Surrogate-model predictions

When the I_O-Zr_Zn pair in B4 ZnO is calculated with ML-HSE06, the binding energy (positive if they attract) (I_O(+1) + Zr_Zn(+2) + 2 e⁻ → I_O–Zr_Zn(+1)) is -0.87 eV.
When one Mo atom in place of a host Ga atom next to Si substituting for Ga in wurtzite GaN is calculated with estimated HSE06, the binding energy for E_F pinned at mid-gap is -0.36 eV.
When the 1NN complex of Li at an interstitial site with one Te atom in place of a host As atom in zinc-blende GaAs is calculated with ML-estimated HSE06, the binding energy, neutral complex from neutral partners is -0.34 eV.
We ran ML-estimated HSE06 on interstitial K directly beside Lu on the Si sublattice in low quartz (SiO2) and found that its binding energy of the complex formed via Lu_Si(-1) + K_i(-1) → Lu_Si–K_i(-2) is -0.07 eV.
When the Fe_Mg-Re_Mg complex in B1 MgO is calculated with ML-estimated HSE06, the energy lowering upon pairing, Fe_Mg(0) + Re_Mg(+2) → Fe_Mg–Re_Mg(+2) is 0.34 eV.
When P on S's site next to interstitial Ni in 2H-MoS2 (P63/mmc) is calculated with estimated HSE06, the reaction energy gain for P_S(-1) + Ni_i(0) → P_S–Ni_i(-1) is 0.24 eV.
When a vacant Ge site paired with a Be atom at an interstitial site in alpha-Ge is calculated with ML-estimated HSE06, the complex binding energy with E_F at mid-gap is 2.54 eV.
When Ge at a site normally held by Al directly beside Fe substituting for Al in α-Al2O3 is calculated with ML-HSE06, the binding energy (positive if they attract) (Fe_Al(-2) + Ge_Al(-1) → Fe_Al–Ge_Al(-3)) is -0.33 eV.
We ran ML-HSE06 on a complex of Ge substituting for Sn and a Si_O substitution in rutile SnO2 and found that its pair binding energy at total charge +6 is 1.21 eV.
We ran estimated HSE06 on a single La atom replacing Hf and Mo at a site normally held by Hf side by side in monoclinic HfO2 (P21/c) and found that its binding energy for E_F pinned at the host's own trapped hole's level is -0.06 eV.
We ran ML-predicted HSE06 on the Li_W-K_i complex in bulk 2H-WSe2 and found that its stabilization energy of the pair in Li_W(-1) + K_i(+1) → Li_W–K_i(0) is 0.93 eV.
When a nearest-neighbor pair of S in place of one Si atom and P replacing a Si atom in 4H-SiC is calculated with ML-HSE06, the charge-neutral pair binding energy is 0.56 eV.